Values estimated by a neural network

Q: What does ML-r²SCAN+U and HSE06 give for Sc3Sb2VO9 in Cm?
A: The ε(0) is 16.7.

Q: What does ML-r²SCAN+U and HSE06 give for tetragonal MnTiO4 in P4_2/m, No. 84?
A: The ε(0) is 24.1.

Task: estimate the ML-r2SCAN result for rhombohedral Co3GaSnS2 in R-3m, No. 166.
Answer: ε(0) 56.4

Task: estimate the ML-r2SCAN result for monoclinic Gd2Ti4O11 in C2/c, No. 15.
Answer: ε(0) 27.6

Task: estimate the ML-r2SCAN result for BeTa2O6 in P42/mnm.
Answer: ε(0) 41.0

Q: What does ML-r²SCANh give for tetragonal AgZn2AlS4 in I-42m, No. 121?
A: The ε(0) is 7.9.

Q: What does ML-r²SCAN+U and HSE06 give for rhombohedral CaFe2Sb2(AsO4)6 in R-3, No. 148?
A: The ε(0) is 9.2.

Task: estimate the ML-r2SCAN result for monoclinic Ca5Zr4GeO15 in Cm, No. 8.
Answer: ε(0) 24.2

Task: estimate the ML-r²SCAN and HSE06 result for tetragonal SrBiHO2 in P4/mmm, No. 123.
Answer: ε(0) 59.8

Q: What does ML-HSE06 give for Ca2ZrO4 in Pbca?
A: The ε(0) is 19.7.

Q: What does ML-PBE0 give for orthorhombic LuNi3Hf3F21 in Cmc2_1, No. 36?
A: The ε(0) is 6.32.

Q: What does ML-r²SCAN+U and HSE06 give for CaFeF5 in Pbam?
A: The ε(0) is 7.3.

Q: What does ML-r²SCAN and r²SCAN+rVV10 give for triclinic Rb6PtGe2S8 in P-1, No. 2?
A: The ε(0) is 7.1.

Task: estimate the ML-HSE06 result for Si(CN2)2 in Pn-3m.
Answer: ε(0) 4.30

Task: estimate the ML-r²SCAN and HSE06 result for tetragonal CsFeS2 in I-42d, No. 122.
Answer: ε(0) 8.5

Task: estimate the ML-r2SCAN result for orthorhombic Am2SiCO7 in Ima2, No. 46.
Answer: ε(0) 12.3